# Properties predicted by machine learning for known or invented materials

- Pt7Cu on Si(110), with segregated Sb: ML-r2SCAN with HSE06 band edges (remark: this method failed a lab check) electron barrier 0.5 eV
- MoNi4 on InAlP2(110): ML-r2SCAN with HSE06 band edges (remark: this method failed a lab check) electron barrier 1.1 eV
- Sb on diamond(001): ML-r2SCAN with HSE06 band edges (remark: this method failed a lab check) electron barrier 4.4 eV
- CaBi₂–4H-SiC (0001) interface: ML-r2SCAN with HSE06 band edges (remark: this method failed a lab check) electron barrier 1.3 eV
- PtTe₂–4H-SiC (0001) interface: ML-r2SCAN with HSE06 band edges (remark: this method failed a lab check) electron barrier 0.9 eV
- MgCu2 on Ge(111): ML-r2SCAN with HSE06 band edges (remark: this method failed a lab check) electron barrier 0.5 eV
- TiH₂–6H-SiC (0001̄) interface: ML-r2SCAN with HSE06 band edges (remark: this method failed a lab check) electron barrier 0.4 eV
- Dy on c-BN(110): ML-r2SCAN with HSE06 band edges (remark: this method failed a lab check; 4f levels left out) electron barrier 3.0 eV
- TiCu–AlGaN₂ (101̄0) interface: ML-r2SCAN with HSE06 band edges (remark: this method failed a lab check) electron barrier 1.3 eV
- Zr₃Cu₄Si₂–diamond (111) interface: ML-r2SCAN with HSE06 band edges (remark: this method failed a lab check) electron barrier 4.0 eV
- NbB on CdSe(000-1): ML-r2SCAN with HSE06 band edges (remark: this method failed a lab check) electron barrier 0.2 eV
- WC–c-BN (110) interface: ML-r2SCAN with HSE06 band edges (remark: this method failed a lab check) electron barrier 3.2 eV
- NbNi3 on GaAs(110): ML-r2SCAN with HSE06 band edges (remark: this method failed a lab check) electron barrier 0.6 eV
- Hf₂Ni–CdSe (0001) interface: ML-r2SCAN with HSE06 band edges (remark: this method failed a lab check) electron barrier -0.5 eV
- LaPb3 on Si(111): ML-r2SCAN with HSE06 band edges (remark: this method failed a lab check) electron barrier 0.4 eV
- ScB₂–ZnO (101̄0) interface: ML-r2SCAN with HSE06 band edges (remark: this method failed a lab check) electron barrier -0.1 eV
- HfRh–ZnO (0001̄) interface: ML-r2SCAN with HSE06 band edges (remark: this method failed a lab check) electron barrier 0.0 eV
- Rh2Sn on AlGaSb2(001): ML-r2SCAN with HSE06 band edges (remark: this method failed a lab check) electron barrier 0.5 eV
- NbNi₃–AlN (0001̄) interface: ML-r2SCAN with HSE06 band edges (remark: this method failed a lab check) electron barrier 2.6 eV
- TiRe–H-terminated diamond (001) interface: ML-r2SCAN with HSE06 band edges (remark: this method failed a lab check) electron barrier 4.7 eV
- La₄Rh₃–GaN (0001̄) interface: ML-r2SCAN with HSE06 band edges (remark: this method failed a lab check) electron barrier 1.1 eV
- TaPt3 on InGaAs2(110): ML-r2SCAN with HSE06 band edges (remark: this method failed a lab check) electron barrier -0.1 eV
- CuTe–H-terminated diamond (001) interface: ML-r2SCAN with HSE06 band edges (remark: this method failed a lab check) electron barrier 4.9 eV
- Ti₃SiC₂–c-BN (110) interface: ML-r2SCAN with HSE06 band edges (remark: this method failed a lab check) electron barrier 3.3 eV
- Zr₂Co–AlN (0001̄) interface: ML-r2SCAN with HSE06 band edges (remark: this method failed a lab check) electron barrier 1.8 eV
- Ti₂Cu₃–ZnO (0001̄) interface: ML-r2SCAN with HSE06 band edges (remark: this method failed a lab check) electron barrier 0.1 eV
- Pt₂Ga₃–ZnO (0001) interface: ML-r2SCAN with HSE06 band edges (remark: this method failed a lab check) electron barrier 0.0 eV
- TiCr₂–ZnO (0001̄) interface: ML-r2SCAN with HSE06 band edges (remark: this method failed a lab check) electron barrier 0.2 eV
- Ti₃Cu₄–AlGaN₂ (0001) interface: ML-r2SCAN with HSE06 band edges (remark: this method failed a lab check) electron barrier 1.2 eV
- HfIr₃–Si (110) interface, with S segregation: ML-r2SCAN with HSE06 band edges (remark: this method failed a lab check) electron barrier 0.5 eV
- Sc₃RuC₄–Ge (111) interface: ML-r2SCAN with HSE06 band edges (remark: this method failed a lab check) electron barrier 0.5 eV
- Hf₅Si₃–c-BN (110) interface: ML-r2SCAN with HSE06 band edges (remark: this method failed a lab check) electron barrier 3.0 eV